Neural-network predictions for real and hypothetical materials (not simulated directly):

We ran ML-r²SCAN on Cd7BeTe8 in F-43m and found that its electronic permittivity by r2SCAN is 7.53.

We ran ML-r²SCAN on the amorphous HfO2–AuBe interface (remark: a learned potential made the glass; this method failed a lab check) and found that its effective work function is 3.77 eV.

We ran ML-PBEsol on RuCoAl2 in I4/mmm, No. 139 and found that its energy of formation is -0.66 eV/atom.

We ran ML-r2SCAN with HSE06 band edges on a Sr substitutional on K in K3Zn2F7 in I4/mmm, No. 139 (under the most favorable growth conditions for the defect) (remark: further charges may be stable) and found that its formation energy with Fermi level in mid gap is -0.45 eV.

We ran ML-r2SCAN with HSE06's shift on a-Mg-Y-Zr-O (cation ratio Mg:Y:Zr = 55:28:17) (remark: a learned potential made the glass; this method failed a lab check) and found that its estimated Tauc gap is 5.19 eV.

We ran ML-r2SCAN+rVV10 on the Ti(10-10)/1L PdS2 contact and found that its unrelaxed work of separation is 7.48 J/m².

We ran ML-r²SCAN on a Ta5Au(131) slab in Cmmm, No. 65 and found that its adsorption energy of CH3 by r2SCAN is -0.35 eV.

When Rh(111) on BaWO4(001) is calculated with ML-r2SCAN+rVV10 with HSE06 band edges, the electron barrier is 2.36 eV.

When AlF3(11-20) [R-3c] covered by C(0001) [P6_3/mmc], coincidence cell 3 is calculated with ML-r2SCAN+rVV10 with HSE06 band edges (remark: this method failed a lab check), the electron barrier is 1.25 eV.

We ran ML-r²SCAN on In3Sn in Pmmn, No. 59 and found that its plasma frequency is 8.80 eV.

When the (10-11) surface of In8IrO8 in P-3 is calculated with ML-r²SCAN, the work function is 4.61 eV.

We ran ML-r2SCAN+rVV10 on amorphous Mo48Si34B18 oxynitride with 39% N (remark: a learned potential made the glass) and found that its density is 4.17 g/cm³.

We ran ML-r²SCAN on amorphous La58Ge42 oxynitride with 27% N (remark: a learned potential made the glass) and found that its formation energy is -2.49 eV/atom.

When ScAg4 on GaSb(110) is calculated with ML-r²SCAN, the interface energy is 0.27 J/m².

We ran ML-r²SCAN on an amorphous SiO2/HfO2 stack with an oxide layer whose cations are 50% tungsten and 50% tin (remark: a learned potential made the glass; this method failed a lab check; the HfO2 is largely crystalline) and found that its threshold shift is -0.201 V.

When Cr2Ge2O7 in P4_3, No. 78 is calculated with ML-r2SCAN+U, the mean electron mass is 2.39 m_e.

We ran ML-r²SCAN on a Mg3Pt2(116) slab in I4/mmm, No. 139 and found that its work function is 3.86 eV.

When a neutral O vacancy in CaP2O4 in Pbcm (O-rich) is calculated with ML-r²SCAN, the defect formation energy is 4.32 eV.

When the amorphous HfSiO4–crystalline LuN interface, with 4.5 O/nm² at the interface is calculated with ML-r²SCAN (remark: a learned potential made the glass; this method failed a lab check), the effective work function is 4.54 eV.

When Na9Li3Mg15Al12P26 in P-1, No. 2 is calculated with an ML model of an optimally tuned hybrid with spin-orbit coupling, the estimated band gap is 2.57 eV.

We ran ML-r2SCAN+rVV10 with HSE06 band edges on an YF3(010) [Pnma]/Y3TaO7(100) [C222_1] junction and found that its valence offset (film less substrate) is -3.85 eV.

When CrAs2 in P4/nmm is calculated with ML-r²SCAN, the bulk modulus is 83 GPa.

When the Zn0.8125Cd0.1875S0.0625Se0.9375–In0.125Al0.1875Ga0.6875As heterointerface on a (001) GaAs substrate is calculated with ML-HSE06 + SOC (remark: this method failed a lab check), the hole barrier from the first layer into the second is -0.83 eV.

When ThSe2(100) [Pnma] covered by LiGa(100) [Fd-3m] is calculated with ML-r2SCAN+rVV10 with HSE06 band edges (remark: this method failed a lab check), the electron barrier is -0.13 eV.